# Output of a DFT surrogate (not first-principles results)

| Compound | Method | Unrelaxed work of adhesion [J/m^2] |
|---|---|---|
| HfSiS/ML Bi₂Te₃ junction | ML-r²SCAN+rVV10 | 0.30 |
| Mo (110)/ML PbI₂ junction | ML-r²SCAN+rVV10 | 2.13 |
| Os (0001)/ML ZrSe₂ junction | ML-r²SCAN+rVV10 | 1.47 |
| MoSi₂ (110)/ML ZrS₃ junction | ML-r²SCAN+rVV10 | 1.48 |